Machine-learning estimates, not calculations

* tetragonal Ta4N5(100) grown on trigonal BaZnO2(10-10): ML-predicted r2SCAN+rVV10 (remark: this method failed a lab check: work of separation) work of separation W_sep 2.22 J m⁻²
* tetragonal KAlF4(001) grown on antiperovskite Sr3BiN(110): ML-predicted r2SCAN+rVV10 work of separation W_sep 0.54 J m⁻²
* Cmcm Sr2Ta2O7(010) on P4mm BaTiO3(110): ML-predicted r2SCAN+rVV10 work of separation W_sep 1.1 J m⁻²
* tetragonal CuGaS2(110) grown on rhombohedral BiAlO3(11-20): ML-predicted r2SCAN+rVV10 work of separation W_sep 1.34 J m⁻²
* rhombohedral BaTiO3(11-20) grown on tetragonal HgCdTe2(100) [zincblende (110)]: ML-predicted r2SCAN+rVV10 work of separation W_sep 0.43 J m⁻²
* Tl(0001) on LaScO3(100) (orthorhombic perovskite structure): ML-predicted r2SCAN+rVV10 (remark: this method failed a lab check: a work of adhesion's change between two substrates) work of separation W_sep 0.63 J m⁻²
* MAX-phase Ti2GaN(10-10) grown on orthorhombic Nb3B4(001): ML-predicted r2SCAN+rVV10 work of separation W_sep 3.6 J m⁻²
* B2 TbMg(110) grown on tetragonal Hf3Si2(111): ML-predicted r2SCAN+rVV10 work of separation W_sep 2.28 J m⁻²